# ML estimates for materials that may not exist (not first-principles results)

Y2MgTe [P63/mmc] / ML-r2SCAN+rVV10 / volume per atom 29.5 Å^3/atom
K2Al2TeS3 [C2], Te antisite on the Al site, under the most favorable growth conditions for the defect / ML-r2SCAN with HSE06 band edges (remark: further charges may be stable) / defect formation energy ΔHD,q (q = -1, EF = EV) 4.25 eV
PdPt2Al2 [P4/mbm] / ML-DFT (r2SCAN) / ρ0 × λ 13.6 ×10⁻¹⁶ Ω m²
ScTiNiF9 [P-3m1] / ML-r2SCAN+U+rVV10 / C11 149 GPa
Im-3m K (110) contact to R-3m Ge4As2Te7 (0001) / ML-r2SCAN+rVV10 with HSE06 band edges (remark: this method failed a lab check) / Schottky barrier to the valence band 0.36 eV
ThMgInCoNi3 [P3] / ML-DFT (r2SCAN) / plasmonic quality factor −ε1/ε2 at 633 nm 0.22
In (101)/YAlO3 (001) interface / ML-r2SCAN+rVV10 / interfacial spacing d 2.30 Å
Rb2NaAlO3 [C2/m] / ML-DFT (r2SCAN) / vibrational Helmholtz energy A_vib at 298 K 11 meV per atom
Ca2Zr6BCl17 [I4/m] / ML-r2SCAN+rVV10 shifted to the HSE06 gap / refractive index along the c axis at 589 nm 2.49
TlPF6 (thallous hexafluorophosphate) [R-3], (10-11)-oriented surface, from the bulk band edges / ML-DFT (r2SCAN) / electron affinity 1.96 eV
Ti4N3 [Cmmm] / ML-DFT (r2SCAN) / elastic modulus 344 GPa
Fm-3m Co2FeAl (110)/Pnma SrGd2O4 (100) interface, lattice match 2 / ML-r2SCAN+rVV10 / shortest interatomic distance across the interface 1.88 Å
F2Ge2W [I4/mmm] / ML-DFT (r2SCAN) / ωp,min 1.23 eV
Bi2PbS5 [Cmc21], calculated at 300 K / ML-DFT (r2SCAN) / lattice thermal conductivity at a crystallite size of 100 nm 0.70 W/m·K
Ni6GaRh [I-42m] / ML-DFT (r2SCAN) / interband part of Im ε(ω) at a photon energy of 1 eV 50.1
Y3Ag4Ba2 [C2/m] / ML-DFT (r2SCAN) / Poisson ratio (ν) 0.343